Surrogate-model predictions

| compound | system | functional | remark | result |
|---|---|---|---|---|
| gallium nitride | Zr–P defect pair (ZrGa–PGa) | surrogate hybrid DFT (HSE06) | shallow levels aren't counted | transition level above valence band (+3/+1) 2.32 eV |
| CuAu-I ordered In₀.₅Ga₀.₅As | vacancy–Ta defect pair (VIn–TaIn), ordered arrangement of the alloy atoms | ML-hybrid DFT (HSE06) | shallow levels aren't counted | transition level above valence band (+1/0) 0.11 eV |